| crystal | symmetry | case | method | remark | result |
|---|---|---|---|---|---|
| Rb2Y2NpSe6 | C2/m | - | ML-r2SCAN+rVV10 | - | effective mass of holes 5.2 mₑ |
| P0.93Sr0.07O2.395 glass | - | - | ML-DFT (r2SCAN) | a learned potential made the glass | static dielectric constant 5.52 |
| TaTiCu2Sn4 | P31m | - | ML-DFT (r2SCAN) | - | bulk modulus B0 104 GPa |
| Zr2Si on BeTe(110) | - | - | ML-DFT (r2SCAN) | - | γ_int 0.67 J/m2 |
| AlGaN (12.5% Al)/InGaN (18.75% In) heterojunction on a (10−10) AlN substrate | - | - | ML-HSE06 with spin–orbit coupling | this method failed a lab check | valence-band edge of Al0.125Ga0.875N above that of In0.1875Ga0.8125N -0.39 eV |
| La2CuSbS5 | Cmc21 | - | ML-DFT (r2SCAN) | - | estimated VBM–CBM gap 0.57 eV |
| Sr2In6GaPd2Pt4 | C2/m | (31-1) surface | ML-DFT (r2SCAN) | - | WF 3.84 eV |
| SrRhF5 | P31c | - | ML-hybrid DFT (HSE06) | - | estimated VBM–CBM gap 3.84 eV |